# Estimates from a network trained on simulations (not first-principles results)

Calculations on the (001) surface of YCuS2 (P2/m) with ML-RPBE yield a RPBE adsorption energy of H of 1.26 eV.